Rough figures, taken from calculations and perturbed at random.

For hafnium hopping between interstitial positions in wurtzite gallium(III) nitride (charge state +4) (remark: In r2SCAN a form with the displaced host atom further from the guest, or the host further rearranged, lies up to 0.2 eV below the lowest compact form), the migration barrier within the (0 0 1) plane at the approximate r²SCAN level of theory is 1.85 eV.
Result for the complex formed by fluorine substituting for oxygen and a beryllium monovacancy in wurtzite beryllia, approximate HSE06 level, E_bind for neutral defects (positive = bound): 8.2 eV.
The approximate r2SCAN+rVV10 with HSE06 band edges result for the hole barrier height of bct indium (101) on a tetragonal AlInP2 (100) [zincblende (110)] substrate (remark: this method failed a lab check: a barrier's change between two metals on one substrate) is 0.60 eV.
For N on O's site next to a vacancy of O in ZrSiO4 (I41/amd), we find the approximate HSE06 metastable triple acceptor level (-2/-3) below E_c to be 0.1 eV.
Q: What is the approximate HSE06 + SOC CBO (In0.8125Ga0.1875Sb − InAs0.4375Sb0.5625) for the InAsSb (Sb content 56.25%)/InGaSb (In content 81.25%) heterojunction (substrate: InP0.4375Sb0.5625(001)) (remark: a layer has next to no gap)? A: 0.22 eV.
The approximate PBE0 data give the E_bind for (F_O-Sc_Hf)^-2 formed from F_O^-1 + Sc_Hf^-1 (positive = bound) for the complex formed by fluorine substituting for oxygen and scandium substituting for hafnium in o-hafnium dioxide (Pca21, No. 29) as about 0.35 eV.
For the VBO (In0.75Ga0.25As − AlAs0.625Sb0.375) for the InGaAs (In content 75%)/AlAsSb (Sb content 37.5%) heterojunction (substrate: InP(110)), the approximate HSE06 + SOC value is about 0.15 eV.
Approximate HSE06 | Sb substituting for As or P at the In0.5Al0.5As/InP(001) interface (1.43×10¹⁴ per cm²) | substitutional impurity energy on the phosphorus site in the second atomic plane of InP, referenced to the principal interface site | 0.0 eV
The short answer is that the approximate r²SCAN rigid work of separation for HfPd on amorphous HfSiO4 (remark: a learned potential made the glass) is 2.32 J/m^2.
Q: What is the approximate r2SCAN (VASP, relaxed) energy of segregation from the bulk for an amorphous Ti0.50Si0.50 contact on Si (wide sample 6) with Se in place of the Si atom at site 14 in the film (adjacent to 5 Ti and 2 Si)? A: -1.88 eV.
Estimated VBO (NbBO4 − Ba2ZrO4) for the zircon-type NbBO4 (110)/tetragonal Ba2ZrO4 (001) heterojunction (approximate r2SCAN+rVV10 with HSE06 band edges): -3.35 eV.
Approximate r2SCAN+rVV10 with HSE06 band edges VBO (MgGeN2 − Pb3O4) for the orthorhombic magnesium germanium nitride (100)/orthorhombic red lead (100) heterojunction: about 0.1 eV.
With the approximate HSE06 functional, the E_bind for neutral defects (positive = bound) for the complex formed by tin substituting for gallium and an oxygen interstitial in monoclinic gallia works out to about 1.26 eV.
Method: approximate r²SCAN; property: E_seg at the most stable site; structure: Zr solute in Ti at 550 K; value: about -0.36 eV.
With approximate HSE06, the E_bind for neutral defects (positive = bound) for the complex formed by zirconium substituting for silicon and zirconium substituting for silicon in α-quartz silicon dioxide is -0.33 eV.
Q: What is the approximate r2SCAN with HSE06 band edges hole barrier height for Ta2Si on Si(111), with segregated Er (remark: this method failed its lab check; 4f levels left out)? A: 0.4 eV.
Method: approximate r²SCAN; property: energy of segregation from the germanium interior to the interface; structure: an interfacial Ga_Ge or Ga_Si defect in the Ge/Si(110) heterostructure (1.59×10¹⁴ per cm²); value: 0.08 eV.
